Crystal  Space group  Method  Electrical resistivity at 300 K [micro-ohm cm]
Bi2Pd3S2  No. 199  ML-PBEsol with spin–orbit coupling  44.5
Al2LaZn  No. 62  ML-PBEsol with spin–orbit coupling  58
Ag3La6N2  No. 139  ML-r²SCAN  114
Cd4Sc5  No. 64  ML-r²SCAN  55
SrIn  Cmcm  ML-PBEsol with spin–orbit coupling  45.5
NbSe  No. 221  ML-r²SCAN  39.8
MoPt2  No. 71  ML-PBEsol with spin–orbit coupling  16.3
Mg2Ti8VTeS8  R3  ML-PBEsol with spin–orbit coupling  137